compound; symmetry; method; remark; highest-frequency Γ mode without LO–TO splitting [1/cm]
triclinic SePtF6; No. 2; ML-r2SCAN+U; without LO-TO splitting; 613
cubic SnS2O6Cl2; No. 197; ML-r2SCAN+rVV10; without LO-TO splitting; 1250
tetragonal Dy3Nb2N6; No. 139; ML-r²SCAN; without LO-TO splitting; 779
trigonal strontium hydroxide; No. 164; ML-r2SCAN+rVV10; without LO-TO splitting; 3775
tetragonal PtTeO3; No. 76; ML-r²SCAN; without LO-TO splitting; 744
CdGaSbTe; R3m; ML-HSE06+D3; without LO-TO splitting; 215
rhombohedral Y6OsO12; No. 148; ML-PBE0; without LO-TO splitting; 746
Mn11Pt21; P4/mmm; ML-r²SCAN; without LO-TO splitting; 229
trigonal ScInGa2S6; No. 144; ML-r2SCAN+rVV10; without LO-TO splitting; 394
TmZnTe2; P3m1; ML-r2SCANh; without LO-TO splitting; 175
monoclinic BaVSe3; No. 9; ML-r²SCAN; without LO-TO splitting; 357
triclinic ordered HgTe0.5S1.5; No. 1; ML-r2SCAN+rVV10; without LO-TO splitting; 362
orthorhombic Ca16MgNi3O20; No. 38; ML-r²SCAN; without LO-TO splitting; 539
orthorhombic lithium ditungstate; No. 36; ML-r²SCAN; without LO-TO splitting; 986
monoclinic Sr3Ga2As4; No. 15; ML-r2SCANh; without LO-TO splitting; 249
Sn5HgW2Se2S7; Pmmn; ML-r²SCAN; without LO-TO splitting; 371